Surrogate-model predictions

Task: estimate the ML-HSE06 result for a complex of an interstitial Cu atom and the Na interstitial at nearest-neighbour separation in baddeleyite-type HfO2.
Answer: binding energy of the pair in charge state 0 0.63 eV